## Sr2MgSi2O7 (P21/c)
ML-DFT (r2SCAN) results
valence-band hole effective mass: 7 m0

## Al2 Ga2 S9 Se3 (#4)
ML-r2SCAN+rVV10 results
valence-band hole effective mass: 2.8 m0

## O6 Sn5 (#13)
ML-DFT (r2SCAN) results
valence-band hole effective mass: 0.9 m0

## Ag1 Ga2 Li1 S4 (#82)
ML-DFT (r2SCAN) results
valence-band hole effective mass: 1.4 m0

## Ba2 Ga1 Nb1 O6 (#194)
ML-DFT (r2SCAN) results
valence-band hole effective mass: 2.4 m0

## Dy1 O4 Se2 Y3 (#164)
ML-DFT (r2SCAN) results
valence-band hole effective mass: 0.8 m0

## Ag1 Rb1 S3 Zr1 (#11)
ML-r2SCAN+rVV10 results
valence-band hole effective mass: 1.1 m0

## FOS (Cmce)
ML-DFT (r2SCAN) results
valence-band hole effective mass: 1.3 m0

## RbAt(PO4)2 (C2/m)
ML-DFT (r2SCAN) results
valence-band hole effective mass: 4 m0

## Ge4 Mn3 O12 Pb1 (#1)
ML-r2SCAN+U results
valence-band hole effective mass: 11 m0

## C13H12N2O4 (P21)
ML-r2SCAN+rVV10 results
valence-band hole effective mass: 9 m0

## KRbNaInN2 (C2)
ML-r2SCAN+rVV10 results
valence-band hole effective mass: 2.9 m0

## Hf4 Li1 O39 Sc1 Zr15 (#1)
ML-DFT (r2SCAN) results
valence-band hole effective mass: 9 m0

## Ba2 O6 Os1 Pr1 (#12)
ML-DFT (r2SCAN) results
valence-band hole effective mass: 2.9 m0

## P2 Pt1 Si3 (#1)
ML-DFT (r2SCAN) results
valence-band hole effective mass: 0.3 m0

## As2 Os3 S4 (#4)
ML-r2SCAN+rVV10 results
valence-band hole effective mass: 1.2 m0

## Ag1 Ca1 Cr1 F6 (#163)
ML-r2SCAN+U results
valence-band hole effective mass: 9 m0

## Ca5 Cd4 Mg1 O10 (#12)
ML-r2SCAN+rVV10 results
valence-band hole effective mass: 1.9 m0

## Ca1 K2 Se1 Sn1 Te5 Y2 (#2)
ML-r2SCAN+rVV10 results
valence-band hole effective mass: 0.9 m0

## Dy11 O24 Y5 (#1)
ML-DFT (r2SCAN) results
valence-band hole effective mass: 6 m0

## Ce1 Na1 O5 Ta1 (#15)
ML-DFT (r2SCAN) results
valence-band hole effective mass: 2.8 m0

## F2 Sr2 Te1 (#139)
ML-DFT (r2SCAN) results
valence-band hole effective mass: 0.7 m0

## C28H16Cu2F8N2O10 (#2)
ML-r2SCAN+rVV10 results
valence-band hole effective mass: 16 m0

## Co1 Mg2 Nb2 O8 (#15)
ML-r2SCAN+U results
valence-band hole effective mass: 7 m0

## C9H19NO7 (#1)
ML-r2SCAN+rVV10 results
valence-band hole effective mass: 10 m0

## C2H7ClN4O4S (P-1)
ML-r2SCAN+rVV10 results
valence-band hole effective mass: 11 m0

## Hf15H32C15N6O2 (P-1)
ML-r2SCAN+rVV10 results
valence-band hole effective mass: 2.5 m0

## SnMo3O8 (I-42m)
ML-DFT (r2SCAN) results
valence-band hole effective mass: 3 m0

## Cd2 La1 O2 Te2 Y1 (#99)
ML-DFT (r2SCAN) results
valence-band hole effective mass: 0.7 m0

## Br1 Cl7 O4 Pd8 (#1)
ML-DFT (r2SCAN) results
valence-band hole effective mass: 4 m0

## Cu4Co3AlO8 (R-3m)
ML-r2SCAN+U results
valence-band hole effective mass: 4 m0

## N4 Rb1 Re1 Th1 (#11)
ML-DFT (r2SCAN) results
valence-band hole effective mass: 5 m0